Machine-learning estimates, not calculations

* C2/c BiO2(100) on P63/mmc Al5C3N(0001): ML-predicted r2SCAN+rVV10 work of separation W_sep 0.93 J/m^2
* CuZn(110) deposited on tugarinovite-type MoO2(010): ML-predicted r2SCAN+rVV10 (remark: this method has passed no lab check, and failed one on pairs that react) work of separation W_sep 0.9 J/m^2